film of Pbcn Mo2C(010) on Pm-3m YbPd(111) by ML-r2SCAN+rVV10 (remark: this method failed a lab check) → separation work 3.37 J/m²
film of Cmcm YGe3(010) on I4122 CdAs2(100) by ML-r2SCAN+rVV10 (remark: this method failed a lab check) → separation work 1.69 J/m²